Read every value below as a machine-learned estimate of what the stated method would give, not as a calculation or measurement. Some random noise has been added.

When Cu(111)/LaGaO3(100) (orthorhombic perovskite structure) with an amount of C equivalent to 0.68 ML between film and substrate (remark: this method failed a lab check: a work of adhesion's change between two substrates) is treated with surrogate r2SCAN+rVV10, the film-substrate work of separation (including relaxation, with the impurity remaining on the surface where it is more stable) is 1.1 J/m².
Using surrogate r2SCAN, we find that the work of separation (relaxed, with the impurity staying on whichever surface gives the lower energy) for Co(0001) in contact with Si2N2O(110) (sinoite structure) across an interface containing Cl at 9.2 atoms per nm² (remark: not checked against measurements) is about 0.31 J/m².
Surrogate r2SCAN puts the work of adhesion (energy per area to part the interface into relaxed surfaces, leaving the impurity where the energy is lower) for the RuAl(110)/rhombohedral perovskite-type LaAlO3(10-14) junction incorporating C at 0.50 monolayer coverage (remark: not checked against measurements) at about 1.45 J/m².
The interfacial work of separation (both surfaces relaxed, impurity retained by the one that binds it more strongly) that surrogate r2SCAN+rVV10 assigns to Rh(111) on Hf-ended SrHfO3(101) (orthorhombic perovskite structure) with 8.3 F atoms per square nanometre between them (remark: this method failed a lab check: a work of adhesion's change between two substrates) is 1.80 J/m².
The separation energy per unit area (after relaxation, impurity kept on the side that minimizes the energy) obtained with surrogate r2SCAN for the Re(0001)-on-MnP-type PdSi(011) interface carrying B at a dose of 3.2e14 cm^-2 (remark: not checked against measurements) is about 2.91 J/m2.
The relaxed film-substrate work of separation that surrogate r2SCAN assigns to the Ta(110)/rock salt-type NaCl(001) boundary decorated with 1 ML of S (remark: not checked against measurements) is 0.19 J/m².
The surrogate r2SCAN functional places the work of separation (relaxed separated slabs minus the joined interface, per unit area, with the impurity on its preferred side) for Cu(111) bonded to anti-anatase-type Mo2N(001) with a sheet density of 6.5e14 Al atoms per cm² in between (remark: not checked against measurements) at 2.5 J/m2.
Estimated relaxed film-substrate work of separation for an overlayer of Sb(0001) on Si-ended W5Si3(110) (W5Si3 structure) with B at a coverage of 1.88 ML at the buried interface (remark: this method has passed no lab check, and failed one on pairs that react) (surrogate r2SCAN+rVV10): 0.48 J/m2.
The work of separation that surrogate r2SCAN assigns to an overlayer of K(110) on anti-CdI2-type Ta2C(01-11) with H at 1.83 monolayer coverage at the buried interface (remark: not checked against measurements) is 0.90 J/m².
Surrogate r2SCAN+rVV10 | a film of Cr(110) on A-type sesquioxide-type La2O3(0001) with F at 6.5 atoms per nm² at the interface (remark: this method failed a lab check: a work of adhesion's change between two substrates) | relaxed separation energy per unit area | about 1.7 J/m²
Using surrogate r2SCAN+rVV10, we find that the impurity-modified work of separation for the TiN(001)/Fe2P-type Pd2Si(11-21) stack with 13.2 atoms/nm² of B between the layers (remark: this method has passed no lab check, and failed one on pairs that react) is 2.3 J/m².
Within the surrogate r2SCAN approximation, the relaxed work of separation (impurity left on the energetically preferred surface) for Al(111) deposited over 1/3 ML of N on LiF(001) (rock salt structure) (remark: not checked against measurements) takes the value 0.33 J/m2.
Within the surrogate r2SCAN approximation, the interfacial work of separation (both surfaces relaxed, impurity retained by the one that binds it more strongly) for CrB-type VB(111) covered first with 8.0 S atoms per square nanometre and then with Sc(0001) (remark: not checked against measurements) takes the value about 0.82 J/m².
For the relaxed work of separation for Pt(111) in contact with fluorite-type SrF2(110) across an interface containing C impurities at 2.8e14 cm⁻² (remark: this method failed a lab check: a work of adhesion's change between two substrates), the surrogate r2SCAN+rVV10 value is 0.51 J/m2.
In the case of Sn(100) deposited over 6.6e14 S atoms per square centimetre on Mo2B(101) (CuAl2 structure) (remark: this method has passed no lab check, and failed one on pairs that react), the relaxed separation work from surrogate r2SCAN+rVV10 is 0.6 J/m2.
Evaluating the relaxed interfacial work of separation for the interface between W(110) and B-ended HfB2(0001) (aluminium diboride structure) containing a sheet density of 5.9e14 C atoms per cm² (remark: not checked against measurements) with surrogate r2SCAN gives 3.22 J/m².
Result for TaN(11-20) (ε-TaN structure) covered first with N at 1/2 monolayer coverage and then with Ru(0001) (remark: not checked against measurements), surrogate r2SCAN level, work of separation: about 0.4 J/m².
The surrogate r2SCAN+rVV10 result for the relaxed separation work (lower of the values for leaving the impurity on the film or on the substrate) of AgMg(110)/N-ended Ta2N(11-21) (ε-Fe2N structure) with H at a coverage of 0.43 ML between film and substrate (remark: this method has passed no lab check, and failed one on pairs that react) is 1.5 J/m2.
